Output of a DFT surrogate (not simulated directly).

- CuCrZrS4 (space group Cm), interstitial H: ML-r2SCAN+rVV10 with HSE06 band edges (remark: further charges may be stable) (0/+1) donor level above the valence band 1.2 eV
- iron diarsenide (space group #58), Sn on the As site (SnAs): ML-r2SCAN with HSE06 band edges (remark: further charges may be stable) (0/+1) donor level above the valence band 0.3 eV
- LaRhO3 (space group Pnma), Cs on La's site: ML-DD-RSH-CAM (remark: further charges may be stable) (0/+1) donor level above the valence band 0.3 eV
- BeZn3Se4 (space group #215), Gd on the Zn site (GdZn): ML-HSE06 (remark: further charges may be stable; 4f levels left out) (0/+1) donor level above the valence band 2.9 eV
- BeHgSe2 (space group #122), Al on the Be site (AlBe): ML-DD-RSH-CAM (remark: further charges may be stable) (0/+1) donor level above the valence band 2.2 eV
- B1 magnesia, F on the O site (FO): ML-r2SCAN with HSE06 band edges (remark: further charges may be stable) (0/+1) donor level above the valence band 6.4 eV
- Zn2OS (space group #122), vanadium on the Zn site: ML-r2SCAN with HSE06 band edges (remark: further charges may be stable) (0/+1) donor level above the valence band 2.4 eV
- Ca3SeTe2 (space group #164), Ca self-interstitial (Ca_{i}): ML-r2SCAN with HSE06 band edges (remark: further charges may be stable) (0/+1) donor level above the valence band 2.4 eV